ML estimates for known or invented materials (not first-principles results):

When orthorhombic LaPdCuIn5 [Imm2, No. 44] is calculated with ML-DFT-r2SCAN, the plasma frequency ωp is 4.30 eV.

We ran ML-DFT-r2SCAN on tetragonal Mg12Be2In9Os2Pd3 [P4/mmm, No. 123] and found that its plasma frequency ωp is 4.69 eV.

When tetragonal Nd2Cr3Co10P8 [I4/mmm, No. 139] is calculated with ML-DFT-r2SCAN, the plasma frequency ωp is 2.04 eV.

When tetragonal Be2Sc2Si2O [I4/mmm, No. 139] is calculated with ML-DFT-r2SCAN, the plasma frequency ωp is 2.12 eV.

We ran ML-DFT-r2SCAN on tetragonal Dy2Pd2In [P4/mbm, No. 127] and found that its plasma frequency ωp is 3.93 eV.

We ran ML-DFT-r2SCAN on tetragonal Nb2PdZn [I4/mmm, No. 139] and found that its plasma frequency ωp is 5.67 eV.

We ran ML-DFT-r2SCAN on monoclinic MoTc2P12 [C2/c, No. 15] and found that its plasma frequency ωp is 0.98 eV.

We ran ML-DFT-r2SCAN on monoclinic Ba3Y3Ni14Sn2Pt [Pm, No. 6] and found that its plasma frequency ωp is 2.03 eV.

When orthorhombic Co2CuSnGe [Pmma, No. 51] is calculated with ML-DFT-r2SCAN, the plasma frequency ωp is 3.86 eV.

We ran ML-DFT-r2SCAN on tetragonal FePd7 [P4/mmm, No. 123] and found that its plasma frequency ωp is 5.65 eV.

When tetragonal Ta5Ir3 [I4/mcm, No. 140] is calculated with ML-DFT-r2SCAN, the plasma frequency ωp is 2.84 eV.

When orthorhombic Sc3NbGa4 [Pmma, No. 51] is calculated with ML-DFT-r2SCAN, the plasma frequency ωp is 2.84 eV.

We ran ML-DFT-r2SCAN on orthorhombic PrIr2Si [Cmcm, No. 63] and found that its plasma frequency ωp is 3.20 eV.

When SrCa7 [Fm-3m] is calculated with ML-DFT-r2SCAN, the plasma frequency ωp is 3.49 eV.

We ran ML-DFT-r2SCAN on tetragonal Pr2Pd4GaNi3 [P-4m2, No. 115] and found that its plasma frequency ωp is 3.14 eV.

When tetragonal SrSmNiO4 [P4/mmm, No. 123] is calculated with ML-DFT-r2SCAN, the plasma frequency ωp is 2.51 eV.

When monoclinic Ca3RhZn3 [C2/m, No. 12] is calculated with ML-DFT-r2SCAN, the plasma frequency ωp is 3.22 eV.

When orthorhombic Ta8FeB6Rh2 [Cmcm, No. 63] is calculated with ML-DFT-r2SCAN, the plasma frequency ωp is 2.74 eV.

We ran ML-DFT-r2SCAN on orthorhombic Mn15Ga7Si3C4 [Cmcm, No. 63] and found that its plasma frequency ωp is 1.79 eV.

When orthorhombic Np3PtSe2 [Immm, No. 71] is calculated with ML-r²SCAN+rVV10, the plasma frequency ωp is 2.03 eV.

When hexagonal Mg2Pd3In3 [P63/mcm, No. 193] is calculated with ML-DFT-r2SCAN, the plasma frequency ωp is 4.94 eV.

We ran ML-DFT-r2SCAN on monoclinic SrCu8Sb4 [C2/m, No. 12] and found that its plasma frequency ωp is 3.67 eV.

We ran ML-DFT-r2SCAN on cubic TbNbRu2 [Fm-3m, No. 225] and found that its plasma frequency ωp is 2.95 eV.

We ran ML-DFT-r2SCAN on trigonal Ti8Si2C3N3 [P-3m1, No. 164] and found that its plasma frequency ωp is 2.99 eV.